ML estimates for real and hypothetical materials (not first-principles results).

| Formula | Space group | Case | Method | Deepest defect level measured from the nearest band edge [eV] |
|---|---|---|---|---|
| monoclinic Cu1 Ga1 O1 S1 | P21/c, #14 | C interstitial (C_i) | ML-r2SCAN, against HSE06's band edges | 0.5 |
| monoclinic Mg2ZnS3 (magnesium zinc sulfide) | Cc, #9 | Li replacing Mg (Li_Mg) | ML-r2SCAN, against HSE06's band edges | 0.9 |
| cubic gallium molybdate (Ga2Mo3O12) | Ia-3d, #230 | H interstitial (H_i) | ML-r2SCAN, against HSE06's band edges | 1.4 |
| orthorhombic scandium(III) sulfide (Sc2S3) | Fddd, #70 | Ge replacing Sc (Ge_Sc) | ML-r2SCAN, against HSE06's band edges | 0.6 |